{"formula": "Hg2MgS3", "sg": "Imm2", "case": "S-on-Hg antisite defect, under the most favorable growth conditions for the defect", "xc": "ML-r²SCAN with HSE06 band edges", "remark": "further charges may be stable", "ΔH_f (E_F = E_VBM + E_g/2) [eV]": 1.8}
{"formula": "ZnMg2O3", "sg": "Cmc21", "case": "Li substituting for Zn, under the most favorable growth conditions for the defect", "xc": "ML-r²SCAN with HSE06 band edges", "remark": "further charges may be stable", "ΔH_f (E_F = E_VBM + E_g/2) [eV]": 0.9}
{"formula": "SiTeS", "sg": "P21/c", "case": "interstitial H atom", "xc": "an ML model of the study of a defect (r²SCAN+rVV10, against HSE06's band edges)", "remark": "further charges may be stable", "ΔH_f of the defect at E_F = E_VBM + E_g/2 in its most favorable growth limit [eV]": 1.7}
{"formula": "Sc2Mg2O5", "sg": "R-3m", "case": "Si substituting for Mg, under the most favorable growth conditions for the defect", "xc": "ML-r²SCAN with HSE06 band edges", "remark": "further charges may be stable", "ΔH_f (E_F = E_VBM + E_g/2) [eV]": -0.9}